Estimated by a model fitted to DFT

| formula | method | remark | result |
|---|---|---|---|
| tetragonal Nb5Si3(101)/tetragonal RbAgO(101) interface | estimated r2SCAN+rVV10 | this method failed a lab check: work of separation | separation work 2.05 J/m2 |
| Pbcn MgNb2O6(100) on Imma MgB7(001) | estimated r2SCAN+rVV10 | - | separation work 1.55 J/m2 |
| orthorhombic perovskite SrRuO3(010)/orthorhombic Bi2MoO6(100) interface | estimated r2SCAN+rVV10 | this method failed a lab check: work of separation | separation work 1.29 J/m2 |
| R-3m PtCoO2(0001) on R-3 CaMgC2O6(10-11) | estimated r2SCAN+rVV10 | this method failed a lab check: work of separation | separation work 1.19 J/m2 |
| tetragonal CoGa3(100)/cubic TiRu(100) interface | estimated r2SCAN+rVV10 | - | separation work 4.38 J/m2 |
| PuBr3-type DyCl3(021)/cubic Cs2SnCl6(110) interface | estimated r2SCAN+rVV10 | - | separation work 0.17 J/m2 |
| Pm-3m TiTc(100) on P21/m HfSe3(001) | estimated r2SCAN+rVV10 | this method failed a lab check: work of separation | separation work 2.17 J/m2 |
| hexagonal NbSe2(0001)/trigonal Sc2C(0001) interface | estimated r2SCAN+rVV10 | - | separation work 3.97 J/m2 |
| cubic CaF2(111)/enargite-type Cu3PSe4(010) interface | estimated r2SCAN+rVV10 | - | separation work 0.32 J/m2 |
| orthorhombic PtSi(011)/face-centered cubic Ag(110) interface | estimated r2SCAN+rVV10 | - | separation work 1.99 J/m2 |
| orthorhombic FeSe2(001)/orthorhombic BiNbO4(100) interface | estimated r2SCAN+rVV10 | - | separation work 1.26 J/m2 |
| cubic LaH2(111)/monoclinic Ni3Sn4(001) interface | estimated r2SCAN+rVV10 | - | separation work 1.72 J/m2 |
| trigonal TiSe2(0001)/hexagonal Ti(10-10) interface | estimated r2SCAN+rVV10 | - | separation work 2.62 J/m2 |
| hexagonal La(0001)/trigonal Co2AlSi2(01-11) interface | estimated r2SCAN+rVV10 | - | separation work 2.74 J/m2 |
| Pm-3m HfRu(110) on P-3m1 SrMg2Sb2(0001) | estimated r2SCAN+rVV10 | this method failed a lab check: work of separation | separation work 1.7 J/m2 |
| rhombohedral NaLuS2(0001)/trigonal La2O3(01-11) interface | estimated r2SCAN+rVV10 | - | separation work 0.58 J/m2 |
| orthorhombic CrB(021)/tetragonal ZrH2(101) interface | estimated r2SCAN+rVV10 | - | separation work 4.07 J/m2 |
| face-centered cubic Au(111)/hexagonal TiSe(10-10) interface | estimated r2SCAN+rVV10 | - | separation work 1.18 J/m2 |
| Ir(111) in contact with Al-terminated Nb2AlC(0001) | estimated r2SCAN+rVV10 | this method has passed no lab check, and failed one on pairs that react | ideal work of separation (W_sep) 5.15 J/m2 |
| orthorhombic WTe2(001)/hexagonal MoS2(0001) interface | estimated r2SCAN+rVV10 | this method failed a lab check: work of separation | separation work 0.28 J/m2 |
| α-Ta(111)/rhombohedral Ge4As2Te7(0001) interface | estimated r2SCAN+rVV10 | this method failed a lab check: work of separation | separation work 3.35 J/m2 |
| body-centered cubic Nb(110)/TiSi2(010) [Fddd] interface | estimated r2SCAN+rVV10 | - | separation work 4.02 J/m2 |
| cubic CsPbBr3(100)/trigonal BaSb2O6(11-20) interface | estimated r2SCAN+rVV10 | - | separation work 0.62 J/m2 |
| tetragonal TiAl(101)/cubic Ca(110) interface | estimated r2SCAN+rVV10 | - | separation work 1.62 J/m2 |
| Ti(0001) on Si2N2O(110) (sinoite structure) | estimated r2SCAN+rVV10 | this method failed its lab check | ideal work of separation (W_sep) 3.14 J/m2 |
| fluorite-type DyH2(111)/cubic SrHg(110) interface | estimated r2SCAN+rVV10 | - | separation work 1.11 J/m2 |
| Pnma Ni2Ge(001) on F-43m LiAlGe(110) | estimated r2SCAN+rVV10 | this method failed a lab check: work of separation | separation work 2.44 J/m2 |
| Fm-3m ThN(100) on Pnma Ir2Si(010) | estimated r2SCAN+rVV10 | - | separation work 3.24 J/m2 |
| Pm-3m YMg(110) on C2/c NdB3O6(10-1) | estimated r2SCAN+rVV10 | this method failed a lab check: work of separation | separation work 1.25 J/m2 |
| α-W(110)/tetragonal Ti5Te4(100) interface | estimated r2SCAN+rVV10 | - | separation work 1.63 J/m2 |
| tetragonal Zr3Te(110)/bct In(101) interface | estimated r2SCAN+rVV10 | - | separation work 3.13 J/m2 |
| hexagonal Ta2GaC(0001)/hexagonal NdGa2(0001) interface | estimated r2SCAN+rVV10 | - | separation work 3.67 J/m2 |